Machine-learning estimates for real and hypothetical materials (not first-principles results)

## cubic CoGaCr4S8 in F-43m
ML-r2SCAN results
static dielectric constant: 12.9

## LaAs2P3 in P21/m
ML-r2SCAN results
heat of formation: -0.64 eV/atom

## orthorhombic ScVCoB6 (120) surface in Pbam
ML-r2SCAN results
γ_surf: 2.53 J/m2

## monoclinic RaSrCa2Te4 (31-1) surface in P2/m, from the bulk band edges
ML-HSE06 results
E_vac − E_VBM: 4.77 eV

## Nb3Re2Y4 in R3m, (11-23) surface
ML-r2SCAN results
work function: 3.12 eV

## Nd0.8Zr0.2O1.37N0.15 on a 4H-SiC substrate
ML-r²SCAN with hybrid band edges results
remark: a learned potential made the glass; this method failed a lab check; 4f levels left out
conduction band step from 4H-SiC to Nd0.8Zr0.2O1.37N0.15: 0.01 eV

## palladium(001)–TiAl-terminated Ti3AlN(111) interface
ML-r²SCAN+rVV10 results
remark: this method failed a lab check
interfacial cleavage energy: 5.67 J/m2

## cubic rhodium metal in Fm-3m, dilute W impurity
ML-r2SCAN results
solution enthalpy referenced to the pure solute element: -1.14 eV

## hexagonal NiRh2Sb3 (20-21) surface in P-6m2
ML-RPBE results
DFT-RPBE HCOO adsorption energy: -0.62 eV

## trigonal Ce2PdO6 in P-31m
ML-r²SCAN, quasi-harmonic to first order results
r²SCAN orientation-averaged coefficient of linear thermal expansion at 300 K: 6.7 ×10⁻⁶ K⁻¹

## orthorhombic Mg14ZnSn (001) surface in Amm2
an ML model of the study of adsorption in HSE06+D4 (starting from r²SCAN's structures) results
E_ads of H2O (HSE06+D4): -0.66 eV

## tetragonal Pd5Be4Se (112) surface in I4/mmm
ML-RPBE results
oxygen adsorption energy calculated with the RPBE functional: -0.56 eV

## cubic ScAgCo4 in F-43m
ML-r2SCAN results
estimated energy gap: 0.00 eV

## P4/nmm lead fluorobromide (001)/P213 ruthenium monosilicide (110) interface
ML-r²SCAN+rVV10 with HSE06 band edges results
valence band step from RuSi to PbBrF: -2.44 eV

## triclinic CsNa2TeI in P1
ML-r²SCAN+rVV10 results
valence-band hole effective mass: 2.47 m0

## AgBr in F-43m
ML-HSE06 results
estimated energy gap: 2.36 eV